Estimated by a model fitted to DFT

## Cu(111) bonded to LaGaO$_{3}$(120)
ML-estimated r²SCAN+rVV10 results
remark: this method failed a lab check: a work of adhesion's change between two substrates
ideal work of separation (W$_{sep}$): 1.1 J/m2

## CaBr$_{2}$(100) grown on SrAu$_{2}$O$_{4}$(112)
ML-estimated r²SCAN+rVV10 results
separation work: 1.11 J/m2